# ML estimates for possibly hypothetical materials (not first-principles results)

ThO2(111) covered by CuAu(101) was studied in ML-r2SCAN+rVV10 with HSE06 band edges, where its ΦBn equals 2.87 eV.

Within ML-r2SCAN+rVV10 with HSE06 band edges, ZnAl2O4(001) covered by CuPd(110) is found to have a ΦBn of 2.87 eV.

YVO4(100) covered by RuAl(110) was studied in ML-r2SCAN+rVV10 with HSE06 band edges, where its ΦBn equals 0.41 eV.

Within ML-r2SCAN+rVV10 with HSE06 band edges, Hf-terminated SrHfO3(101) covered by Tl(0001) is found to have a ΦBn of 2.36 eV.

Within ML-r2SCAN+rVV10 with HSE06 band edges, Bi2O3(010) covered by Pt(001) is found to have a ΦBn of 1.69 eV.

Sr-terminated SrZrO3(010) covered by NiAl(110) was studied in ML-r2SCAN+rVV10 with HSE06 band edges, where its ΦBn equals 1.48 eV.

ZnF2(110) covered by Zr(0001) was studied in ML-r2SCAN+rVV10 with HSE06 band edges, where its ΦBn equals 1.06 eV.

CaMoO4(112) covered by Sb(0001) was studied in ML-r2SCAN+rVV10 with HSE06 band edges, where its ΦBn equals 0.79 eV.

Within ML-r2SCAN+rVV10 with HSE06 band edges, MgO(001) covered by Cu(111) is found to have a ΦBn of 3.74 eV.

SnO2(100) covered by Cu(111) was studied in ML-r2SCAN+rVV10 with HSE06 band edges, where its ΦBn equals -0.34 eV.

Within ML-r2SCAN+rVV10 with HSE06 band edges, La2SiO5(100) covered by Pt(001) is found to have a ΦBn of 3.54 eV.

LaOCl(001) covered by Re(0001) was studied in ML-r2SCAN+rVV10 with HSE06 band edges, where its ΦBn equals 1.70 eV.

LaGaO3(010) covered by CoAl(110) was studied in ML-r2SCAN+rVV10 with HSE06 band edges, where its ΦBn equals 2.45 eV.

Hf-terminated SrHfO3(101) covered by Cu(111) was studied in ML-r2SCAN+rVV10 with HSE06 band edges, where its ΦBn equals 2.67 eV.

SnO2-terminated BaSnO3(001) covered by Nb(110) was studied in ML-r2SCAN+rVV10 with HSE06 band edges, where its ΦBn equals -0.67 eV.

CaO(001) covered by Au(001) was studied in ML-r2SCAN+rVV10 with HSE06 band edges, where its ΦBn equals 3.43 eV.